P6_3mc AlN(11-20) with a P6_3/mmc ZrNi3(10-10) overlayer, lattice match 3
functional: ML-r²SCAN+rVV10 with HSE06 band edges
remark: this method failed a lab check
barrier height Φ_Bn: 2.90 eV

P-4m2 CdZnTe2(100) [zincblende (110)] with a Fm-3m Ir(111) overlayer
functional: ML-r²SCAN+rVV10 with HSE06 band edges
remark: this method failed a lab check
barrier height Φ_Bn: 0.42 eV

P6_322 BaAl2O4(0001) with a Fm-3m Ir(110) overlayer
functional: ML-r²SCAN+rVV10 with HSE06 band edges
remark: this method failed a lab check
barrier height Φ_Bn: 2.24 eV

P-4m2 InGaP2(100) [zincblende (110)] with a Pm-3m LaB6(111) overlayer
functional: ML-r²SCAN+rVV10 with HSE06 band edges
remark: this method failed a lab check
barrier height Φ_Bn: 0.82 eV